Values estimated by a neural network for possibly hypothetical materials

IrSi on AlN(10-10)
functional: ML-r2SCAN meta-GGA
interface energy: 2.16 J/m²

Ru(101̄1) contact to α-In₂Se₃ monolayer (tetrahedral In down)
functional: ML-r2SCAN+rVV10 with HSE06 band edges
remark: this method failed a lab check
electron barrier: 0.25 eV